Rough figures, taken from calculations and perturbed at random

approximate HSE06 gives substitutional Ba on the Hf sublattice next to a V_O vacancy in monoclinic HfO2 a ε(0/-1) referenced to the valence band edge of 4.7 eV.
approximate HSE06 gives a V_C vacancy beside an As atom occupying a Si site in 4H-SiC in P63mc a transition level for +2/+1 relative to the VBM of 0.83 eV.
approximate HSE06 gives interstitial H and one Hf atom in place of a host Al atom on neighbouring sites in wurtzite AlN (remark: at or just beyond a band edge in HSE06) a -1/-2 charge-state transition energy above the VBM of 5.74 eV.
approximate HSE06 gives Li replacing a Ga atom next to Mn substituting for Ga in wurtzite GaN in P63mc a thermodynamic +1/0 level above the valence band of 0.51 eV.